Rough figures, taken from calculations and perturbed at random.

In the case of TiNBr/SnS bilayer (remark: unreliable, as it has next to no gap; this method failed a lab check: barrier for holes), the VBO (bottom layer − the top layer) from approximate r2SCAN+rVV10 with HSE06 band edges is about 1.1 eV.
At the approximate HSE06 hybrid DFT level, the migration barrier Em in the [0 0 1] direction for migration of the H interstitial in β-Si3N4 (-1 charge state) is 0.48 eV.
Q: What is the approximate r2SCAN meta-GGA grain boundary segregation energy per defect for a Σ11(113) grain boundary in rhodium with hydrogen occupying interstitial position 1? A: -0.51 eV.
Evaluating the migration energy for two-dimensional diffusion in the (0 0 1) plane for migration of the Pt interstitial in wurtzite ZnO (neutral) with approximate r2SCAN meta-GGA gives 1.34 eV.
This section concerns a Ga self-interstitial adjacent to substitutional N on the O site in monoclinic Ga2O3, whose metastable ε(3+/2+) − Ev in approximate r2SCAN meta-GGA is 0.3 eV.
Entry for the Si0.5Ge0.5-on-Si(001) heterojunction (remark: the alloy is an ordered stand-in): approximate r2SCAN meta-GGA VBO (Si0.5Ge0.5 − Si) = 0.24 eV.
Result for cubic SrSe(100) covered by cubic KBr(100), approximate r2SCAN+rVV10 with HSE06 band edges level, CBO (film − the substrate): 0.3 eV.
With the approximate HSE06 hybrid DFT functional, the pair binding energy (Al_Si⁻ + Cl_C⁻ → (Al_Si–Cl_C)²⁻, positive = bound) for substitutional Cl on the C site adjacent to substitutional Al on the Si site in 4H-SiC works out to about 0.77 eV.
Our approximate HSE06 hybrid DFT estimate of the segregation energy E_seg from the Si0.75Ge0.25 interior for Be_Ge or Be_Si at the Si0.75Ge0.25/Si(110) interface (1.19·10¹⁴ at./cm²) (remark: the alloy is an ordered stand-in) is 0.02 eV.
The approximate dielectric-dependent hybrid + spin-orbit coupling number for the VBO (first layer − the second layer) of the AgTaO3/BaTiO3 heterojunction, (001) orientation, at the in-plane lattice constant of BaTiO3 is about 0.48 eV.
Result for trigonal Ta2C(01-11)/B1 MgO(100) (remark: this method failed a lab check: a barrier's change between two metals on one substrate), approximate r2SCAN+rVV10 with HSE06 band edges level, φBp: 4.0 eV.
System: Hf migration by the interstitial mechanism in GaAs (F-43m, zinc-blende, charge +1, unpaired electrons: 3) (remark: The search reached its limit of time before it had tried every likely hop, so a lower path is likelier than usual; If the spin changes on the way, to 1 unpaired electrons, the barrier in r2SCAN could be as low as 0.88 eV); functional: approximate HSE06 hybrid DFT; E_mig for 3D diffusion: about 2.02 eV.
The short answer is that the approximate r2SCAN meta-GGA free energy of solute segregation to grain boundaries for the Ca impurity in Mo at T = 550 K is about -1.36 eV.
